Properties predicted by machine learning for materials that may not exist (not simulated directly)

[ML-DFT-r2SCAN] Pt3La/a-Al2O3 gate stack, with 7 O/nm² at the interface (remark: a learned potential made the glass; this method failed a lab check): effective metal work function = 5.09 eV